Surrogate-model predictions

{"formula": "beta-Ga2O3", "sg": "C2/m", "case": "Sn on Ga's site next to interstitial C", "xc": "ML-HSE06 hybrid DFT", "remark": "shallow levels aren't counted", "transition level above valence band (+2/+1) [eV]": 2.82}
{"formula": "cubic In2O3", "case": "Cl–S defect pair (Cl_O–S_O)", "xc": "ML-estimated HSE06 hybrid DFT", "binding energy (positive if they attract) (Fermi level at the conduction band's bottom) [eV]": 0.1}